Rough figures, taken from calculations and perturbed at random.

The approximate HSE06 with spin–orbit coupling result for the electron barrier from the first layer into the second of a Si<sub>0.5</sub>Ge<sub>0.375</sub>Sn<sub>0.125</sub>/Ge<sub>0.5</sub>Si<sub>0.5</sub> heterostructure, strained to Si<sub>0.5</sub>Ge<sub>0.5</sub> (001) is about 0.19 eV.
Note on a Ga<sub>0.0625</sub>Al<sub>0.9375</sub>P/Ga<sub>0.25</sub>Al<sub>0.75</sub>P heterostructure, strained to Al<sub>0.75</sub>Ga<sub>0.25</sub>P (001): electron barrier from the first layer into the second with approximate HSE06 with spin–orbit coupling is 0.0 eV.
System: a Ga<sub>0.25</sub>In<sub>0.75</sub>As/AlSb heterostructure, strained to GaSb (110); functional: approximate HSE06 with spin–orbit coupling; electron barrier from the first layer into the second: 1.47 eV.
Approximate HSE06 with spin–orbit coupling puts the electron barrier from the first layer into the second for a GaSb<sub>0.5625</sub>As<sub>0.4375</sub>/Cd<sub>0.375</sub>Zn<sub>0.625</sub>Se heterostructure, strained to InP (110) (remark: this method failed a lab check: barrier for electrons) at -0.07 eV.
Within approximate HSE06 with spin–orbit coupling, the electron barrier from the first layer into the second for an In<sub>0.25</sub>Al<sub>0.6875</sub>Ga<sub>0.0625</sub>N/Ga<sub>0.75</sub>Al<sub>0.25</sub>N heterostructure, strained to GaN (10−10) comes to 0.3 eV.
For reference, the approximate HSE06 with spin–orbit coupling electron barrier from the first layer into the second for a GaAs/MgSe<sub>0.0625</sub>S<sub>0.9375</sub> heterostructure, strained to GaAs (110) (remark: this method failed a lab check: barrier for electrons) is 0.44 eV.
Evaluating the electron barrier from the first layer into the second for a Ge/Ge<sub>0.625</sub>Si<sub>0.375</sub> heterostructure, strained to Si<sub>0.375</sub>Ge<sub>0.625</sub> (001) with approximate HSE06 with spin–orbit coupling gives about -0.04 eV.
For the electron barrier from the first layer into the second of a Ga<sub>0.625</sub>In<sub>0.375</sub>P/In<sub>0.125</sub>Ga<sub>0.875</sub>As<sub>0.4375</sub>P<sub>0.5625</sub> heterostructure, strained to In<sub>0.375</sub>Ga<sub>0.625</sub>P (001), approximate HSE06 with spin–orbit coupling yields about 0.18 eV.
The approximate HSE06 with spin–orbit coupling number for the electron barrier from the first layer into the second of a GaSb<sub>0.8125</sub>As<sub>0.1875</sub>/In<sub>0.625</sub>Al<sub>0.375</sub>As<sub>0.75</sub>Sb<sub>0.25</sub> heterostructure, strained to GaSb (001) is -0.1 eV.
Approximate HSE06 with spin–orbit coupling | an In<sub>0.375</sub>Al<sub>0.5625</sub>Ga<sub>0.0625</sub>N/GaN heterostructure, strained to ZnO (10−10) | electron barrier from the first layer into the second | about 0.51 eV
Next is an AlAs/In<sub>0.125</sub>Ga<sub>0.875</sub>P<sub>0.875</sub>Sb<sub>0.125</sub> heterostructure, strained to GaAs (001), where approximate HSE06 with spin–orbit coupling puts the electron barrier from the first layer into the second at 0.26 eV.
The table lists the approximate dielectric-dependent hybrid with spin–orbit coupling electron barrier from the first layer into the second for KNb0.75Sb0.25O3/PbTiO3 on PbTiO3(001) (remark: this method failed a lab check: barrier for electrons) as about 0.4 eV.
For In0.6875Al0.3125As/InAs0.25P0.75 on InP(110), the electron barrier from the first layer into the second expected from approximate HSE06 with spin–orbit coupling is -0.03 eV.
Next is a Sn<sub>0.0625</sub>Ge<sub>0.9375</sub>/Mg<sub>0.5625</sub>Zn<sub>0.4375</sub>S heterostructure, strained to GaAs (110) (remark: this method failed a lab check: barrier for electrons), where approximate HSE06 with spin–orbit coupling puts the electron barrier from the first layer into the second at about 0.39 eV.
Estimated electron barrier from the first layer into the second for an AlSb/In<sub>0.6875</sub>Ga<sub>0.3125</sub>As<sub>0.8125</sub>Sb<sub>0.1875</sub> heterostructure, strained to GaSb (001) (approximate HSE06 with spin–orbit coupling): -1.14 eV.
Based on approximate HSE06 with spin–orbit coupling, the electron barrier from the first layer into the second for a ZnSe/MgS heterostructure, strained to GaAs (110) is estimated at 0.6 eV.
Approximate HSE06 with spin–orbit coupling predicts the electron barrier from the first layer into the second for a Ge<sub>0.5</sub>Si<sub>0.5</sub>/Si<sub>0.8125</sub>Ge<sub>0.0625</sub>Sn<sub>0.125</sub> heterostructure, strained to Ge (001) to be 0.13 eV.
Note on a KNb<sub>0.5</sub>Ta<sub>0.5</sub>O<sub>3</sub>/Sr<sub>0.5</sub>Ba<sub>0.5</sub>HfO<sub>3</sub> heterostructure, strained to PbSnO<sub>3</sub> (001) (remark: this method failed a lab check: barrier for electrons): electron barrier from the first layer into the second with approximate dielectric-dependent hybrid with spin–orbit coupling is about 2.51 eV.
